Neural-network predictions:

tetragonal strontium silver ruthenium oxide (Sr2AgRuO6) (P4/mbm) by ML-r2SCAN -> modulus of the electron spin polarization P(EF) 5.0 %
rhombohedral Ru-V-Co compound RuV3Co4 (R-3m) by ML-r2SCAN -> modulus of the electron spin polarization P(EF) 47.8 %